ML-r²SCAN predicts that the CuSi2P3 (010) surface in Imm2 has a WF of 4.92 eV.

ML-r2SCAN+rVV10 predicts that IrPdAs4 in P21/c has a shear modulus of 78 GPa.